{"compound": "InGaP2 covered by amorphous La0.8P0.2O1.7", "method": "ML-r2SCAN with hybrid band edges", "remark": "a learned potential made the glass; this method failed a lab check", "CBO (La0.8P0.2O1.7 relative to InGaP2) [eV]": 2.38}
{"compound": "monolayer MoS2 covered by amorphous Y0.6La0.4O1.5", "method": "ML-r2SCAN with hybrid band edges", "remark": "a learned potential made the glass; this method failed a lab check", "CBO (Y0.6La0.4O1.5 relative to MoS2) [eV]": 3.63}
{"compound": "amorphous Zr0.9Sc0.1O1.95 on 4H-SiC", "method": "ML-r2SCAN with hybrid band edges", "remark": "a learned potential made the glass; this method failed a lab check", "CBO (Zr0.9Sc0.1O1.95 relative to 4H-SiC) [eV]": 0.32}
{"compound": "amorphous Ta0.8Ba0.2O2.2 on SiGe3", "method": "ML-r2SCAN with hybrid band edges", "remark": "a learned potential made the glass; this method failed a lab check", "CBO (Ta0.8Ba0.2O2.2 relative to SiGe3) [eV]": 1.55}
{"compound": "GaN covered by amorphous Ca0.7Sc0.3O1.15", "method": "ML-r2SCAN with hybrid band edges", "remark": "a learned potential made the glass; this method failed a lab check", "CBO (Ca0.7Sc0.3O1.15 relative to GaN) [eV]": 1.36}
{"compound": "4H-SiC covered by amorphous Al0.7Sn0.3O1.2N0.3", "method": "ML-r2SCAN with hybrid band edges", "remark": "a learned potential made the glass; this method failed a lab check", "CBO (Al0.7Sn0.3O1.2N0.3 relative to 4H-SiC) [eV]": -0.84}
{"compound": "InAs covered by amorphous Sc0.9Zn0.1O1.45", "method": "ML-r2SCAN with hybrid band edges", "remark": "a learned potential made the glass; this method failed a lab check", "CBO (Sc0.9Zn0.1O1.45 relative to InAs) [eV]": 3.29}
{"compound": "monolayer MoTe2 covered by amorphous La0.8Hf0.2O1.6", "method": "ML-r2SCAN with hybrid band edges", "remark": "a learned potential made the glass; this method failed a lab check", "CBO (La0.8Hf0.2O1.6 relative to MoTe2) [eV]": 3.12}